Output of a DFT surrogate for materials that may not exist (not calculations).

Crystal & Space group & Method & Result \\
\hline
Cr$_3$Mo$_5$ & #10 & ML-DFT (r2SCAN) & intraband plasma frequency 5.0 eV \\
Mg$_{14}$AlF & #38 & ML-DFT (r2SCAN) & intraband plasma frequency 5.2 eV \\
Hf$_2$Ta$_2$Zn$_3$ & #191 & ML-r²SCAN, from the Fermi surface & mean intraband plasma frequency 3.3 eV \\
Dy$_2$Sc$_3$Al$_4$Co$_3$ & #189 & ML-DFT (r2SCAN) & intraband plasma frequency 2.2 eV \\
PaNb$_2$C$_3$ & #12 & ML-DFT (r2SCAN) & intraband plasma frequency 4.2 eV \\
Li$_4$ZnGa$_2$ & #166 & ML-DFT (r2SCAN) & intraband plasma frequency 5.9 eV \\
LaY$_2$Se$_4$Al$_2$ & #62 & ML-DFT (r2SCAN) & intraband plasma frequency 2.5 eV \\
HfRh2Ag & I4/mmm & ML-DFT (r2SCAN) & intraband plasma frequency 4.4 eV \\
Al$_3$Cu$_5$Mo$_{10}$O$_{22}$ & #147 & ML-DFT (r2SCAN) & intraband plasma frequency 1.0 eV \\
Sr$_2$Ca$_3$Pd$_{20}$N$_{15}$ & #15 & ML-DFT (r2SCAN) & intraband plasma frequency 1.8 eV \\
Zn$_3$Cu$_8$Ni$_{32}$Ge & #25 & ML-DFT (r2SCAN) & intraband plasma frequency 4.3 eV \\
BaNi$_3$Ge$_2$ & #12 & ML-DFT (r2SCAN) & intraband plasma frequency 3.0 eV \\